Compound	Space group	Case	Theory	Remark	Result
Tm2Mn3Zn5Pd4	I4/mmm	-	ML-r2SCAN	-	resistivity ρ at 300 K 39.0 μΩ-cm
Mn6InFeTe6	P-3c1	-	ML-r2SCAN	-	formation energy per atom -0.37 eV per atom
lithium vanadium oxide (Li4V2O7)	P2_12_12_1	-	ML-r2SCAN	-	electronic dielectric permittivity ε_el (r2SCAN meta-GGA) 3.01
barium lead zirconium oxide (Ba2PbZrO6)	Fm-3m	neutral vacant oxygen site (Va_O), μ_O at the O-rich limit	ML-r2SCAN	-	formation energy 2.89 eV
AlAs0.4375P0.5625/Zn0.9375Cd0.0625Se heterojunction on GaAs(110)	-	-	ML-HSE06+SOC	this method failed a lab check	VBM of AlAs0.4375P0.5625 relative to Zn0.9375Cd0.0625Se 0.31 eV
intermetallic Tm6Zn7	R-3m	-	ML-r2SCAN	-	modulus of elasticity in shear 41.2 GPa
(Ta2O5)0.357(TiO2)0.601(Nb2O5)0.042 glass	-	-	ML-r2SCAN+rVV10	a learned potential made the glass	mass density 6.09 g/cm3
AgCd2AsO6	R3	-	ML-r2SCAN+U	-	hole effective mass m_h* 4.2 m_e
two-layer Sn2CSe2	-	-	ML-r2SCAN+rVV10	this method failed a lab check	separation work 0.316 J m-2
CaMgB4	Immm	-	ML-r2SCAN	-	predicted bandgap 0.00 eV
amorphous Ge68Zn22Ta10 oxide	-	-	ML-r2SCAN	a learned potential made the glass	DC dielectric constant 8.9
amorphous Ge16Al5Se79	-	-	ML-r2SCAN+D3	a learned potential made the glass	formation energy per atom -0.14 eV per atom